{"compound": "Mn2TeOF10", "space_group": "Pm", "method": "ML-DFT-r2SCAN", "vibrational free energy at 600 K [meV/atom]": -86}